Output of a DFT surrogate for materials that may not exist (not first-principles results):

[ML-r2SCAN meta-GGA] Y2VPt3Ge4 (P-4m2): shear modulus = 43 GPa
[ML-r2SCAN+rVV10] HfC2O5 (P1): shear modulus = 32 GPa
[ML-r2SCAN+rVV10 with HSE06 band edges] Mo(110)/single-layer InSe (remark: this method failed a lab check): electron barrier = 1.0 eV
[ML-r2SCAN+rVV10] non-crystalline Ta0.5Al0.32La0.18O2 (remark: a learned potential made the glass): density = 6.5 g/cm³
[ML-r2SCAN+rVV10] K2NaP (P2): predicted band gap = 0.8 eV
[ML-r2SCAN meta-GGA] RaZn2O3 (Immm): mean lattice thermal conductivity with one isotope of each element at 300 K by the Boltzmann equation in r2SCAN = 4 W/(m K)
[ML-r2SCAN meta-GGA] ZrTi2Fe9 (R-3m): plasma frequency = 3.1 eV
[ML-r2SCAN+rVV10 with HSE06 band edges] Hf3Te2(001) (I4/mmm) deposited on MgCl2(0001) (P-3m1) (remark: this method failed a lab check): electron barrier = 2.2 eV
[ML-r2SCAN+rVV10] Pb(001) deposited on RhSi(110) (FeSi structure) (remark: this method failed a lab check): work of separation = 1.3 J/m²
[ML-r2SCAN+D3] amorphous Ge23Sb7S70 (remark: a learned potential made the glass): predicted gap without tail states = 2.3 eV
[ML-r2SCAN+rVV10] P63/mmc SrIn2P2(0001) on Pbcn MgTe2O5(010) (remark: this method failed a lab check): work of separation = 1.1 J/m²
[ML-r2SCAN with hybrid band edges] amorphous La0.7Er0.3O1.5 on monolayer WSe2 (remark: a learned potential made the glass; this method failed a lab check; 4f levels left out): electron barrier = 3.0 eV
[ML-r2SCAN+rVV10] non-crystalline Hf0.46Ti0.37Al0.17O1.92 (remark: a learned potential made the glass): density = 6.6 g/cm³
[ML-r2SCAN meta-GGA] Ba2PdZn3Mg4 (P-4m2), Pd–Zn antisite pair, charge: 0: energy to exchange two nearby atoms = -0.1 eV
[ML-r2SCAN+rVV10] Ru5Si3(110) (Pbam)/CdAs2(100) (I4122) (remark: this method failed a lab check): work of separation = 2.5 J/m²
[ML-r2SCAN with hybrid band edges] 4H-SiC channel with an a-Ba0.6Zr0.4O1.4 dielectric (remark: a learned potential made the glass; this method failed a lab check): electron barrier = 0.1 eV
[ML-r2SCAN with HSE06's shift] non-crystalline Ge0.57Te0.25Se0.18 (remark: a learned potential made the glass; this method failed a lab check): predicted Tauc gap = 0.4 eV
[ML-DD-r2SCANH with spin-orbit coupling] Ta2FeRuAs2 (Pm): predicted band gap = 1.1 eV
[ML-r2SCAN+rVV10] CdGa2GeAs4 (I-4), temperature: 300: mean lattice thermal conductivity with one isotope of each element at 300 K by the Boltzmann equation in r2SCAN = 13 W/(m K)
[ML-r2SCAN+rVV10] La5Se4S4(123) (I-4): surface energy = 0.7 J/m2
[ML-r2SCAN with HSE06's shift] non-crystalline silicon zirconium yttrium oxynitride (Zr/(Si+Zr+Y) = 0.37, Y/(Si+Zr+Y) = 0.11, N/(N+O) = 0.15) (remark: a learned potential made the glass; this method failed a lab check): predicted Tauc gap = 4.5 eV
[ML-r2SCAN+rVV10] amorphous Ge30Sb16Te20Se34 (remark: a learned potential made the glass): density = 5.2 g/cm³
[ML-r2SCAN+rVV10] TiSi(001) (Pnma)/Cu2O(110) (Pn-3m) (remark: this method failed a lab check): work of separation = 2.8 J/m²
[ML-r2SCAN+rVV10 with HSE06 band edges] stannite Cu2CdGeTe4, dysprosium substitutional on cadmium (remark: further charges may be stable; 4f levels left out): transition level above valence band (+1/0) = 0.7 eV
[an ML model of a dielectric-dependent hybrid+SOC] Ba0.5Pb0.5SnO3/Sr0.5Pb0.5TiO3 interface, pseudomorphic on KTaO3(001) (remark: this method failed a lab check): hole barrier from the first layer into the second = -0.8 eV
[ML-r2SCAN with HSE06 band edges] CaAl2 on top of 3C-SiC(001) (remark: this method failed a lab check): electron barrier = 0.4 eV
[ML-r2SCAN meta-GGA] CdSnIrO6 (P312): static permittivity = 18
[ML-r2SCAN+U] MgCd2NpO6(010) (P21/c): ionization energy = 6.2 eV
[ML-HSE06 on a learned potential's paths] La3Sc5O12 (Ia-3d), La migration by the vacancy mechanism, charge: 3, path: the easiest: migration barrier = 2.4 eV
[ML-r2SCAN meta-GGA] LiNiPd(10-10) (P63/mmc): work function = 3.3 eV
[ML-HSE06+SOC] Si0.09375Ge0.90625/Si0.75Ge0.25 interface, pseudomorphic on Ge(001) (remark: this method failed a lab check): hole barrier from the first layer into the second = 0.3 eV
[ML-r2SCAN+rVV10 with HSE06 band edges] TaSi2(0001) (P6422) deposited on YNbO4(22-1) (C2/c) (remark: this method failed a lab check): electron barrier = 1.1 eV